ML estimates for known or invented materials (not first-principles results).

Br in Ni at 650 K | ML-r2SCAN | segregation free energy at grain boundaries (ΔF_seg): -1.26 eV
potassium sodium indium iodide K₃Na₂In₄I₉ (I4/mmm), In vacancy defect (VIn) | an ML model of the study of a defect (r2SCAN+rVV10, against HSE06's band edges, with one trapped carrier's self-interaction removed) (remark: further charges may be stable) | energy of formation of the defect with the Fermi energy at the gap centre, in the growth limit that favours it: -0.43 eV
a-Zr-Lu-O (cation ratio Zr:Lu = 80:20) | ML-r2SCAN+rVV10 (remark: a learned potential made the glass) | E: 136 GPa
Ti3Ir on Ge(001) | ML-r2SCAN with HSE06 band edges (remark: this method failed a lab check) | barrier height ΦBn: 0.43 eV
RbHfAsSe (P2₁/m) | ML-HSE06 | estimated bandgap energy: 0.72 eV
intermetallic CoBi (P1̄) | ML-r2SCAN+rVV10 | estimated bandgap energy: 0.00 eV
copper silver platinum oxide Cu₄AgPtO₄ (C2/m) | ML-r2SCAN | estimated bandgap energy: 0.00 eV
1L-GaTe in contact with In (101) | ML-r2SCAN+rVV10 with HSE06 band edges (remark: this method failed a lab check) | barrier height ΦBn: 0.41 eV